Values estimated by a neural network for materials that may not exist.

We ran ML-HSE06 + SOC on In0.125Al0.25Ga0.625P0.125Sb0.875/Hg0.0625Cd0.9375Se0.375Te0.625 on InP(110) (remark: this method failed a lab check) and found that its barrier height for electrons going from In₀.₁₂₅Al₀.₂₅Ga₀.₆₂₅P₀.₁₂₅Sb₀.₈₇₅ to Hg₀.₀₆₂₅Cd₀.₉₃₇₅Se₀.₃₇₅Te₀.₆₂₅ is -0.5 eV. We ran ML-r2SCAN+rVV10 with HSE06 band edges on Sn(100) on LiYF4(101) (scheelite structure) and found that its electron barrier height is 4.1 eV. We ran ML-DD-RSH-CAM on a C vacancy in C₅H₆CoO₄ in P2/c, monoclinic (remark: further charges may be stable) and found that its trap level E_t − E_v (0/-) is 4.3 eV. When the Pu_O–O_Pu double antisite in PuO₂ in P4₂/mnm, tetragonal (charge: 0) is calculated with ML-r2SCAN, the energy required to interchange two atoms on nearby lattice sites is 10.5 eV. We ran ML-r2SCAN with HSE06's shift on glassy 76.1TeO₂–8.7In₂O₃–15.2ZnO (mol%) (remark: a learned potential made the glass; this method failed a lab check) and found that its estimated Tauc optical gap is 3.7 eV. When Rb3LuV2O8 in P-3m1 is calculated with ML-r2SCAN, the electron effective mass m* is 1.8 m_0. We ran ML-r2SCAN+U on V₃MoP₆O₂₄ in P1, triclinic and found that its enthalpy of formation is -2.4 eV atom⁻¹. When TaMnO₃(11-20) surface in R-3, rhombohedral is calculated with ML-RPBE, the E_ad of N using RPBE is -0.3 eV. When Ni₂Ge/6H-SiC(0001) is calculated with ML-r2SCAN with HSE06 band edges (remark: this method failed a lab check), the electron barrier height is 1.1 eV. We ran ML-r2SCAN on InHf₄N₂ in Cmcm, orthorhombic and found that its enthalpy of formation is -1.2 eV atom⁻¹. When a film of Cu(111) on MnP-type NiSi(210) is calculated with ML-r2SCAN+rVV10 (remark: this method failed a lab check), the work of separation is 3.1 J/m2. When TaO₂(101) (P4₂/mnm)/TiO₂(110) (P4₂/mnm) is calculated with ML-r2SCAN+rVV10 (remark: this method failed a lab check), the work of separation is 1.9 J/m2. We ran an ML model of a dielectric-dependent hybrid + SOC on La0.5Y0.5Sc0.25In0.75O3/Sr0.5Pb0.5HfO3 on Ca0.5Pb0.5HfO3(001) (remark: this method failed a lab check) and found that its barrier height for electrons going from La₀.₅Y₀.₅Sc₀.₂₅In₀.₇₅O₃ to Sr₀.₅Pb₀.₅HfO₃ is -0.7 eV. When a neutral Y vacancy in V₁₂Y in Fm-3m, cubic (Y-rich) is calculated with ML-r2SCAN, the energy of formation is 4.1 eV. We ran an ML model of a dielectric-dependent hybrid + SOC on Ba0.5Sr0.5TiO3/BiAlO3 on NdScO3(001) (remark: this method failed a lab check) and found that its barrier height for electrons going from Ba₀.₅Sr₀.₅TiO₃ to BiAlO₃ is -0.2 eV. When Ni₂₁B₆Ca₂(111) surface in Fm-3m, cubic is calculated with ML-RPBE, the OH adsorption energy (RPBE) is -0.7 eV. We ran ML-r2SCAN on the (10-12) surface of MgZr2N3 in P-3m1 and found that its surface energy per unit area is 1.4 J/m2. We ran an ML model of the study of adsorption in HSE06+D4 (starting from r2SCAN+rVV10's structures) on Y₁₀La₅P₃Se₁₂(10-1) surface in Pm, monoclinic and found that its ΔE_S* (HSE06+D4) is -2.1 eV. We ran ML-r2SCAN on the a-HfO₂–Ir₃Zn interface (remark: a learned potential made the glass) and found that its unrelaxed W_sep is 1.8 J/m2. When a neutral Mg vacancy in MgPtS2 in Pmna (Mg-rich) is calculated with ML-r2SCAN, the energy of formation is 4.6 eV. When ZnNi₂GeSe₃S in Cm, monoclinic is calculated with ML-GW (G0W0 from HSE06), the estimated energy gap is 0.8 eV. We ran ML-r2SCAN on TlPdF3 in Pm-3m and found that its electron effective mass m* is 1.1 m_0. When Ca₂Ge₂O₅(OH)₂·H₂O in Fdd2, orthorhombic is calculated with ML-r2SCAN, the effective mass of holes is 8 m_0. When AlRhZr₄(001) surface in P4/mmm, tetragonal is calculated with ML-r2SCAN, the vacuum work function is 4.1 eV. When Si₃N(210) surface in P-4m2, tetragonal is calculated with ML-r2SCAN, the vacuum work function is 4.7 eV. When Li substituting for Mg in Mg₃TeSe₂ in Cc, monoclinic is calculated with ML-r2SCAN+rVV10 with HSE06 band edges (remark: further charges may be stable), the trap level E_t − E_v (0/-) is 1.0 eV. We ran ML-r2SCAN on the Sb_Mn–Mn_Sb double antisite in MnMgSb in Pnma, orthorhombic (charge: 0) and found that its energy required to interchange two atoms on nearby lattice sites is 2.3 eV. We ran ML-r2SCAN on Zn₅IrZr₆ in Cmmm, orthorhombic and found that its shear modulus is 43 GPa. We ran ML-r2SCAN on the a-HfO₂–TiSi interface (remark: a learned potential made the glass) and found that its unrelaxed W_sep is 2.3 J/m2. We ran ML-r2SCAN on amorphous P80Mg20 oxynitride with 32% N (remark: a learned potential made the glass) and found that its ε_s is 6.2. When CsKNb2S12 in Cc is calculated with ML-HSE06, the enthalpy of formation is -0.8 eV atom⁻¹. When TiAl/diamond(110) is calculated with ML-r2SCAN, the interfacial energy is 2.7 J/m2.